Neural-network predictions

CaBi2Zn2Si3O12 (No. 142) / ML-DFT-HSE06 / magnetic moment 0.000 μB/atom